La2Pd4AlSi3 (P-4m2) | ML-r2SCAN | reflectance at the dip: 38 %
CrNb$_2$S$_6$ (C2/m) | ML-r2SCAN+rVV10 | reflectance at the dip: 25 %
Y$_4$ScS$_7$ (Cm) | ML-r2SCAN | reflectance at the dip: 13 %
Y$_3$Be$_2$CrFe$_8$Ni (P6$_3$/mmc) | ML-r2SCAN | reflectance at the dip: 51 %
Cu2In3Ga9 (Immm) | ML-r2SCAN | reflectance at the dip: 79 %
Zn4Si3Pt20C (Pma2) | ML-r2SCAN | reflectance at the dip: 57 %
Ni$_7$Be$_4$Pb (P4mm) | ML-r2SCAN | reflectance at the dip: 46 %
BaAg$_2$B$_6$ (P4/mmm) | ML-r2SCAN | reflectance at the dip: 31 %
Ca$_{10}$Al$_6$In$_4$SnBi (P$\bar{6}$m2) | ML-r2SCAN | reflectance at the dip: 52 %
Ti$_5$NbFeC$_6$N (R3m) | ML-r2SCAN | reflectance at the dip: 43 %
PdGe2 (Fm-3m) | ML-r2SCAN | reflectance at the dip: 55 %
LiSrCu (Pnma) | ML-r2SCAN | reflectance at the dip: 53 %